NaCl-type lanthanum bismuthide (100)/orthorhombic CaAg(010), coincidence cell 3; ML-r2SCAN+rVV10 (remark: this method failed a lab check); work of separation (WoS) 1.00 J m⁻²
orthorhombic YGe(010)/hexagonal terbium(10-11); ML-r2SCAN+rVV10 (remark: this method failed a lab check); work of separation (WoS) 2.01 J m⁻²
Fm-3m MgS(100) on P3221 SiO2(10-10); ML-r2SCAN+rVV10 (remark: this method failed a lab check); work of separation (WoS) 1.86 J m⁻²
Fm-3m KI(100) on R-3m B6As(0001); ML-r2SCAN+rVV10 (remark: this method failed a lab check); work of separation (WoS) 0.45 J m⁻²
tetragonal lead titanate (100)/cubic zinc sulfide (100); ML-r2SCAN+rVV10 (remark: this method failed a lab check); work of separation (WoS) 1.15 J m⁻²
cubic lead sulfide (100)/tetragonal InGaP2(112) [zincblende (110)]; ML-r2SCAN+rVV10 (remark: this method failed a lab check); work of separation (WoS) 0.53 J m⁻²
cubic copper(I) iodide (110)/CrB-type nickel monoboride (010); ML-r2SCAN+rVV10 (remark: this method failed a lab check); work of separation (WoS) 0.89 J m⁻²
silica(100) [P41212]/stannite Cu2CdGeTe4(001); ML-r2SCAN+rVV10 (remark: this method failed a lab check); work of separation (WoS) 1.20 J m⁻²
P4/nmm InBi(001) on P63/mmc C(0001); ML-r2SCAN+rVV10 (remark: this method failed a lab check); work of separation (WoS) 0.28 J m⁻²
cubic NbRuSb(110)/cubic strontium selenide (100); ML-r2SCAN+rVV10 (remark: this method failed a lab check); work of separation (WoS) 0.94 J m⁻²
C40 niobium digermanide (0001)/cubic CsHgF3(100), coincidence cell 2; ML-r2SCAN+rVV10 (remark: this method failed a lab check); work of separation (WoS) 2.26 J m⁻²
cubic barium telluride (100)/monoclinic praseodymium niobate (22-1); ML-r2SCAN+rVV10 (remark: this method failed a lab check); work of separation (WoS) 0.77 J m⁻²
tetragonal tin(100)/tetragonal InGaSb2(001) [zincblende (100)]; ML-r2SCAN+rVV10 (remark: this method failed a lab check); work of separation (WoS) 0.78 J m⁻²
zircon-type gadolinium vanadate (100)/zircon-type terbium arsenate (100); ML-r2SCAN+rVV10 (remark: this method failed a lab check); work of separation (WoS) 1.62 J m⁻²
orthorhombic iron monoboride (001)/cubic zirconia(111); ML-r2SCAN+rVV10 (remark: this method failed a lab check); work of separation (WoS) 1.44 J m⁻²
trigonal Sb2Te(0001)/Zr3Ir3C5(0001) [P63/mmc]; ML-r2SCAN+rVV10 (remark: this method failed a lab check); work of separation (WoS) 1.83 J m⁻²
P6/mmm LaCu2(10-10) on R-3m Pt2Te3(0001); ML-r2SCAN+rVV10 (remark: this method failed a lab check); work of separation (WoS) 1.74 J m⁻²
tetragonal molybdenum disilicide (001)/cubic boron phosphide (110); ML-r2SCAN+rVV10 (remark: this method failed a lab check); work of separation (WoS) 2.34 J m⁻²
I-42d CuGaTe2(110) on F-43m BP(110); ML-r2SCAN+rVV10 (remark: this method failed a lab check); work of separation (WoS) 1.07 J m⁻²
cubic cesium bromide (110)/hexagonal boron nitride (0001); ML-r2SCAN+rVV10 (remark: this method failed a lab check); work of separation (WoS) 0.25 J m⁻²
I41/a BaWO4(001) on R-3m KPrTe2(0001); ML-r2SCAN+rVV10 (remark: this method failed a lab check); work of separation (WoS) 0.24 J m⁻²
antifluorite diiridium phosphide (110)/orthorhombic ruthenium diarsenide (001), coincidence cell 3; ML-r2SCAN+rVV10 (remark: this method failed a lab check); work of separation (WoS) 3.09 J m⁻²
monoclinic zirconium triselenide (001)/tetragonal AlGaAs2(112) [zincblende (110)]; ML-r2SCAN+rVV10 (remark: this method failed a lab check); work of separation (WoS) 0.27 J m⁻²
cubic cesium tellurium chloride (110)/C-type holmium oxide (110); ML-r2SCAN+rVV10 (remark: this method failed a lab check); work of separation (WoS) 0.40 J m⁻²